Within ML-r²SCAN, crystalline MoNbN2 on amorphous ZrO2 (remark: a learned potential made the glass) is found to have a work of adhesion Wad for rigid separation of 2.32 J/m².

Y21Al7SnTe42Se2 (Cmc21) was studied in ML-r2SCAN+rVV10, where its rigidity modulus equals 21.0 GPa.